FeIr gate on HfSiO4 | ML-r2SCAN (remark: a learned potential made the glass) | work of adhesion Wad for rigid separation: 1.2 J/m²